# Approximate values from a learned model for real and hypothetical materials

According to ML-DFT-r2SCAN, NaGaMo2O8 (space group C2/c) has a formation energy per atom of -2.13 eV per atom.